Surrogate-model predictions for possibly hypothetical materials (not calculations):

Within ML-r2SCAN+U, the rubidium strontium nickel fluoride Rb3SrNi2F9 (P-3m1) is found to have a mean field temperature of 94 K.